Machine-learning estimates, not calculations

formula, functional, remark, result
Cmcm ZrSi2(010)/Im-3m K(100) stack, ML-predicted r²SCAN+rVV10, -, work of separation (WoS) 1.27 J m⁻²
Pm-3m Cu3Au(100)/P-4m2 AlInAs2(001) [zincblende (100)] stack, ML-predicted r²SCAN+rVV10, this method failed a lab check: work of separation, work of separation (WoS) 1.78 J m⁻²
Fd-3m YIr2(110)/Pnma LaRhO3(100) stack, ML-predicted r²SCAN+rVV10, this method failed a lab check: work of separation, work of separation (WoS) 3.36 J m⁻²
Pm-3m PrCd(111) on P-31m SrSb2O6(11-20), ML-predicted r²SCAN+rVV10, this method failed a lab check: work of separation, work of separation (WoS) 3.45 J m⁻²
Fddd TiGe2(111)/Fm-3m YP(100) stack, ML-predicted r²SCAN+rVV10, -, work of separation (WoS) 0.95 J m⁻²
Y(0001) on molybdenum disilicide-type WSi2(110), ML-predicted r²SCAN+rVV10, "this method has passed no lab check, and failed one on pairs that react", interfacial cleavage energy 3.27 J m⁻²
P63/mmc WSe2(0001) on Fm-3m Rb2S(111), ML-predicted r²SCAN+rVV10, -, work of separation (WoS) 0.22 J m⁻²
R-3 MgTiO3(10-14) on Pnma Ca2Si(001), ML-predicted r²SCAN+rVV10, -, work of separation (WoS) 1.59 J m⁻²
P6222 NbSi2(10-10) on P-6m2 ZrTe(10-10), ML-predicted r²SCAN+rVV10, -, work of separation (WoS) 1.38 J m⁻²
P2_1/m NbSe3(001)/Fm-3m Co2FeAl(110) stack, ML-predicted r²SCAN+rVV10, -, work of separation (WoS) 1.81 J m⁻²
Pm-3m VTc(100) on Fd-3m PrPt2(111), ML-predicted r²SCAN+rVV10, -, work of separation (WoS) 3.78 J m⁻²
Pm-3m CuAu3(111) on P6/mmm HfB2(0001), ML-predicted r²SCAN+rVV10, -, work of separation (WoS) 4.15 J m⁻²
Ga(010) on rock salt-type TaC(001), ML-predicted r²SCAN+rVV10, "this method has passed no lab check, and failed one on pairs that react", interfacial cleavage energy 1.64 J m⁻²
Pm-3m Mg3NF3(100)/P4/nmm BaHCl(101) stack, ML-predicted r²SCAN+rVV10, -, work of separation (WoS) 0.85 J m⁻²
Fm-3m K2Te(111)/Fm-3m CaS(100) stack, ML-predicted r²SCAN+rVV10, -, work of separation (WoS) 0.23 J m⁻²
I4_1md TaP(103)/P2_1/m TaS3(10-1) stack, ML-predicted r²SCAN+rVV10, -, work of separation (WoS) 0.51 J m⁻²